Values estimated by a neural network for real and hypothetical materials (not simulated directly)

We ran ML-r²SCAN+rVV10 with HSE06 band edges on 1L GeS on an Ir(110) electrode (remark: this method failed a lab check) and found that its Ec − EF at the interface is 0.91 eV.
When rhombohedral Co₄GeP₁₀ (space group R3m) is calculated with ML-r²SCAN (remark: without LO-TO splitting), the highest-frequency Γ mode without LO–TO splitting is 486 cm⁻¹.